Estimated by a model fitted to DFT

| Compound | Space group | Case | Functional | Remark | Result |
|---|---|---|---|---|---|
| monoclinic ZrO2 | P21/c | La_Zr substitutional defect next to an interstitial Fe atom | ML-HSE06 | - | pair binding energy (La_Zr(-1) + Fe_i(+1) → La_Zr–Fe_i(0)) 0.46 eV |
| bixbyite In2O3 | - | Cd_In-Mn_i complex | ML-estimated HSE06 | - | energy lowering upon pairing, Cd_In(0) + Mn_i(+3) → Cd_In–Mn_i(+3) 1.89 eV |
| TiO2 | - | O-site Ga with an adjacent O vacancy, q = +1, rutile | ML-estimated HSE06 | - | migration barrier 2.03 eV |
| zinc-blende SiGe | F-43m | As on Si's site next to interstitial Co, an ordered alloy | ML-HSE06 | shallow levels aren't counted | ε(+2/+1) above the valence band maximum 0.61 eV |
| silicon | - | nearest-neighbor pair of an extra, interstitial nitrogen atom and a Li_i interstitial | ML-estimated HSE06 | shallow levels aren't counted | CBM-referenced depth of ε(+1/0) 0.97 eV |
| monoclinic HfO2 | - | Cd_Hf-P_O complex | ML-HSE06 | - | binding energy (positive if they attract) (Fermi level at the host's own trapped hole's level) 1.33 eV |
| zinc-blende InP | - | C_P–V_P complex in the -2 charge state | ML-r2SCAN | - | migration barrier 2.14 eV |
| wurtzite GaN | - | interstitial O directly beside Ge at a site normally held by Ga | surrogate HSE06 | - | binding energy (positive if they attract) (Ge_Ga(+1) + O_i(-2) → Ge_Ga–O_i(-1)) 0.89 eV |
| Al2O3 | - | interstitial Ag atoms carrying total charge 0, θ-phase | ML-estimated HSE06 | - | migration energy 0.23 eV |
| 4H-SiC | - | nearest-neighbor pair of Pt at a Si site and N replacing a C atom | estimated HSE06 | - | binding energy of the pair in charge state +1 0.61 eV |
| zircon-type HfSiO4 | - | Ga at a site normally held by Si and substitutional W on the Hf site side by side | ML-HSE06 | shallow levels aren't counted | position of the +2/+1 level above the VBM 0 eV |
| AlAs | F-43m | Pd migration by the interstitial mechanism, zinc-blende, charge 0 | ML-r2SCAN | - | activation energy for migration 0.5 eV |
| rutile SnO2 | - | nearest-neighbor pair of Si substituting for Sn and La substituting for Sn | ML-estimated HSE06 | shallow levels aren't counted | E(+1/0) − E_VBM 0.59 eV |
| InGaZnO4 | P2/m | complex of Re substituting for Zn and the O vacancy at nearest-neighbour separation, an ordered alloy | ML-HSE06 | shallow levels aren't counted | transition level for +2/+1 relative to the VBM 2.57 eV |
| NiSi2 | - | Te_Ni bound to a nearest-neighbour Ni vacancy, fluorite-type | estimated r2SCAN | - | migration barrier 3.29 eV |
| beta-Si3N4 | - | nearest-neighbour configuration of S at a site normally held by N and substitutional Sn on the Si site | surrogate HSE06 | shallow levels aren't counted | position of the +1/-1 level above the VBM 3.15 eV |